Estimates, from a fitted model

Columns: ML-estimated band gap [electron volts]; ML-estimated volume per atom [Å^3]; ML-estimated highest Raman-active frequency [cm⁻¹]
Sn0.9532As0.0468O2, 3.92 11.8 810
Si₀.₀₁Ge₀.₉₉, 0.72 23 340
Hg₃Cs₂Ge₂Te₈, 1.18 37 250
Sr2Si0.4Ge0.6Se2S2, 2.73 26 500
RbTi2F7, 5.89 13.9 590
BeGe₀.₉₅C₀.₀₅N₂, 4.81 9.3 940
Sr₀.₉₈Ca₀.₀₂Si₂B₂O₈, 7.76 11.1 1200
ZrBa₃Se₇, 1.62 30 260